Surrogate-model predictions for materials that may not exist (not first-principles results):

Compound  Symmetry  Functional  K0 [GPa]
Bi1 Ca2 Cd1 Sb1  Cmc21, orthorhombic  ML-r2SCAN+rVV10  39.7
Ni1 Pd1 Sb4  P2/m, monoclinic  ML-DFT (r2SCAN)  91
As1 S2 Se1 Sn4  P2/m, monoclinic  ML-r2SCAN+rVV10  62
B2 Be2 O5  C2/c, monoclinic  ML-DFT (PBEsol)  204